Estimates for ideal, clean interfaces

- Pnma ZrPtGe(100) on Fd-3m LaRu2(100): surrogate r²SCAN+rVV10 work of interfacial separation 3.74 J/m^2
- Ti3AlC2(0001) on LaRu2(100): surrogate r²SCAN+rVV10 work of interfacial separation 3.92 J/m^2
- CuAu(101) on Si3Ge(210) [diamond structure (310)]: surrogate r²SCAN+rVV10 (remark: this method failed a lab check: work of separation) work of interfacial separation 2.26 J/m^2
- PtTe(0001) on Ac2O3(0001): surrogate r²SCAN+rVV10 (remark: this method failed a lab check: work of separation) work of interfacial separation 1.21 J/m^2
- TaC(100) on FePd(101): surrogate r²SCAN+rVV10 work of interfacial separation 2.46 J/m^2
- TaRu(101) on TiSb2(110): surrogate r²SCAN+rVV10 work of interfacial separation 3.19 J/m^2
- AlGaAs2(100) [zincblende (110)] on Na2PtO2(010): surrogate r²SCAN+rVV10 work of interfacial separation 0.81 J/m^2
- Na(100) on Nb6C5(021): surrogate r²SCAN+rVV10 work of interfacial separation 1.37 J/m^2